formula	symmetry	theory	bulk modulus [GPa]
Cs4Cd2GeF12	I4/mmm	ML-r²SCAN	46.1
GdZrO3Cl	No. 7	ML-r²SCAN	105